Approximate values from a learned model for real and hypothetical materials (not simulated directly)

At the ML-r2SCAN level, Ta2Ti6ZnSi2B6 (space group P-62m) shows an intensity reflection coefficient at 450 nm of 48 %.
According to ML-r2SCAN, MgPb (space group Pm3̄m) has an intensity reflection coefficient at 450 nm of 65 %.
At the ML-r2SCAN level, Y3Ga4Al7 (space group C2/m) shows an intensity reflection coefficient at 450 nm of 64 %.
At the ML-r2SCAN level, Mg₆GaNi₈Ag (space group Cm) shows an intensity reflection coefficient at 450 nm of 45 %.
At the ML-r2SCAN level, Sr2PtGe3 (space group Fmmm) shows an intensity reflection coefficient at 450 nm of 41 %.
According to ML-r2SCAN, Rh₂ZnGa (space group P4/mmm) has an intensity reflection coefficient at 450 nm of 50 %.
According to ML-r2SCAN, NiIn₂ (space group I4/mmm) has an intensity reflection coefficient at 450 nm of 58 %.
According to ML-r2SCAN, Zr₂ScMn (space group Fm3̄m) has an intensity reflection coefficient at 450 nm of 48 %.
According to ML-r2SCAN, Zn2Co2IrRu (space group P2/m) has an intensity reflection coefficient at 450 nm of 61 %.
According to ML-r2SCAN, LuTa2O6 (space group C2/m) has an intensity reflection coefficient at 450 nm of 10 %.
According to ML-r2SCAN, ordered Ta₀.₇₅Nb₀.₂₅Ni₃ (space group P4/mmm) has an intensity reflection coefficient at 450 nm of 62 %.
At the ML-r2SCAN level, Ba₉Eu₆Mn₁₀Si₁₅ (space group Pmm2) shows an intensity reflection coefficient at 450 nm of 41 %.